* orthorhombic Hg2Cd8Zn4Te3Se11 (C222, orthorhombic): ML-r2SCAN+rVV10 bulk elastic modulus 54 GPa
* tetragonal Te2AgSb3 (110) (P-4m2, tetragonal): ML-r²SCAN surface energy γ 0.24 J m-2
* amorphous bismuth-silicon-tellurium (14 at.% Bi, 21 at.% Si and 65 at.% Te): ML-r2SCAN+rVV10 (remark: a learned potential made the glass) volumetric mass density 5.04 g/cm^3
* In5Cd4AsO10 (C2/m): ML-r2SCAN+rVV10 shear modulus μ 47.1 GPa
* Ga0.3125In0.6875As/Mg0.3125Cd0.6875Te heterojunction, strained to GaSb (001): ML-HSE06 + SOC (remark: this method failed a lab check) valence band lineup (In0.6875Ga0.3125As measured from Cd0.6875Mg0.3125Te) 0.19 eV
* orthorhombic Ga3Sc3MgO (Fmm2, orthorhombic): ML-r²SCAN Drude plasma energy ħΩ_p 2.87 eV
* monoclinic Y3Sr3N5 (Cm, monoclinic): ML-r²SCAN static dielectric constant κ 26.5
* hexagonal Cd2Mg3Li3GeP7 (P63mc, hexagonal): ML-r²SCAN bulk elastic modulus 56 GPa